Estimates for ideal, clean interfaces

Compound & Method & Remark & Work of separation W$_{sep}$ [J/m²] \\
\hline
Sn(100) [I4$_1$/amd] covered by Pt$_3$Si(11-1) [C2/m] & surrogate r2SCAN+rVV10 & - & 2.46 \\
Pd(001) bonded to YPO$_4$(100) & surrogate r2SCAN+rVV10 & this method failed a lab check: a work of adhesion's change between two substrates & 0.92 \\
Na$_2$HgO$_2$(001) [I4/mmm] covered by TmAu(110) [Pm-3m] & surrogate r2SCAN+rVV10 & this method failed a lab check: work of separation & 1.26 \\
P6/mmm NbAu2(11-20) on P4/mmm BaNb7O9(001) & surrogate r2SCAN+rVV10 & - & 1.76 \\
TbZn(111) [Pm-3m] covered by MoO$_2$(101) [P4$_2$/mnm] & surrogate r2SCAN+rVV10 & - & 3.72 \\
AlInP$_2$(100) [P-4m2] [zincblende (110)] covered by Ta$_3$Al$_2$C(110) [P4$_1$32] & surrogate r2SCAN+rVV10 & this method failed a lab check: work of separation & 2.33 \\
ThSe$_2$(101) [Pnma] covered by Cu(110) [Fm-3m] & surrogate r2SCAN+rVV10 & this method failed a lab check: work of separation & 1.52 \\
Fm-3m Rh(100) on F-43m AlSb(100) & surrogate r2SCAN+rVV10 & this method failed a lab check: work of separation & 3.74 \\
MgF$_2$(110) [P4$_2$/mnm] covered by In$_4$Sn$_3$O$_{12}$(01-1) [P-1] & surrogate r2SCAN+rVV10 & - & 0.98 \\
Mo$_3$Si(110) [Pm-3n] covered by MoO$_2$(010) [P2$_1$/c] & surrogate r2SCAN+rVV10 & - & 2.99 \\
HoHg(100) [Pm-3m] covered by TbMg(100) [Pm-3m] & surrogate r2SCAN+rVV10 & - & 2.93 \\
La$_2$O$_2$Te(101) [I4/mmm] covered by MoSi$_2$(101) [I4/mmm] & surrogate r2SCAN+rVV10 & this method failed a lab check: work of separation & 0.74 \\
P63/mmc NiAs(10-10) on P-62m Pd2Si(11-21) & surrogate r2SCAN+rVV10 & - & 1.95 \\
MgI$_2$(01-11) [P-3m1] covered by Cu$_2$HgSiS$_4$(010) [Pmn2$_1$] & surrogate r2SCAN+rVV10 & - & 0.3 \\
P-62m TaN(10-11) on Fm-3m YB12(110) & surrogate r2SCAN+rVV10 & - & 3.64 \\
Fm-3m ScSb(100) on R-3c CaCO3(10-14) & surrogate r2SCAN+rVV10 & this method failed a lab check: work of separation & 0.48 \\
BaMoO$_3$(100) [Pm-3m] covered by CuAl(10-1) [C2/m] & surrogate r2SCAN+rVV10 & - & 1.92 \\
Fm-3m Au(110) on Ima2 Ba2In2O5(100) & surrogate r2SCAN+rVV10 & this method failed a lab check: work of separation & 1.66 \\
P4/mmm FePt(001) on I4/mmm TaNi2(112) & surrogate r2SCAN+rVV10 & - & 5.03 \\
Fm-3m VN(100) on Fm-3m Ag(110) & surrogate r2SCAN+rVV10 & - & 1.38 \\
NiTe$_2$(0001) [P-3m1] covered by ZrTe(10-11) [P-6m2] & surrogate r2SCAN+rVV10 & - & 1.67 \\
P-6m2 LiPd(0001) on P63/mmc Ru(10-10) & surrogate r2SCAN+rVV10 & - & 3.59 \\
P63/mmc Dy(0001) on Cmcm ZrSi(001) & surrogate r2SCAN+rVV10 & - & 2.77 \\
HfO$_2$(111) [Fm-3m] covered by Bi$_2$Ir$_2$O$_7$(111) [Fd-3m] & surrogate r2SCAN+rVV10 & this method failed a lab check: work of separation & 2.39 \\
FeAs$_2$(101) [Pnnm] covered by TbTe(100) [Fm-3m] & surrogate r2SCAN+rVV10 & this method failed a lab check: work of separation & 1.63 \\
CuZn(110) bonded to O-terminated PdCoO$_2$(0001) & surrogate r2SCAN+rVV10 & this method has passed no lab check, and failed one on pairs that react & 3 \\
TiAl$_3$(112) [I4/mmm] covered by MnPd(101) [P4/mmm] & surrogate r2SCAN+rVV10 & - & 3.22 \\
NiAl(110) on ZrSiO4(100) (zircon structure) & surrogate r2SCAN+rVV10 & this method failed a lab check: a work of adhesion's change between two substrates & 0.9 \\
SrHfO$_3$(010) [Pnma] covered by Co$_2$FeAl(100) [Fm-3m] & surrogate r2SCAN+rVV10 & this method failed a lab check: work of separation & 2.77 \\
LaBO$_3$(100) [Pnma] covered by Ag(111) [Fm-3m] & surrogate r2SCAN+rVV10 & this method failed a lab check: work of separation & 0.72 \\
Pnma TiB(001) on Fm-3m ErSb(100) & surrogate r2SCAN+rVV10 & - & 2.41 \\
Mo$_3$Ge(100) [Pm-3n] covered by Rh(111) [Fm-3m] & surrogate r2SCAN+rVV10 & - & 4.62 \\